Estimates, from a fitted model

Columns: ML-estimated band gap [electron volts]; ML-estimated coefficient of thermal expansion [10⁻⁶/K]; ML-estimated Debye temperature Θ_D [kelvin]; ML-estimated atomic volume [Å³ per atom]; ML-estimated formation enthalpy [eV/at.]
In2CuS3.15O0.35 = 1.48 9.4 250 21.3 -0.71
CdOF₀.₀₄₈I₀.₀₁₂ = 2.76 13.8 330 13.28 -1.3
Na6Ta4Pb3O16 = 3.61 13.7 330 14.09 -2.4
Na₀.₈Ba₀.₂BiS₂ = 1.07 19.8 220 25.2 -0.8
Tb₁.₈Ce₀.₂TeO₂ = 1.85 12.7 270 19.63 -3.3
Ni2Nd3Sb3O14 = 3.14 9.2 450 12.30 -2.4
V3NiS6 = 0.17 14.3 370 15.88 -1.0
DyTiO₃Br = 3.22 9.6 330 15.89 -3.3
TiBiOI₂ = 0.63 17.7 140 28.0 -1.3
Sb₂Se₁.₅₂S₁.₄₈ (Pnma) = 1.36 19.0 190 25.6 -0.27
BaAg₂SiSe₄ = 1.79 14.6 180 25.8 -0.9
CsHSe₄ = 2.01 32.0 130 28.9 -0.38
TlFe₅S₈ = 0.65 14.2 300 18.78 -0.54
HSb₃(BiO₃)₄ = 2.86 12.3 250 14.81 -1.4
KLaZnS3 = 3.39 18.8 240 26.0 -1.8
Li₂HfO₃ = 5.85 15.2 490 10.23 -3.1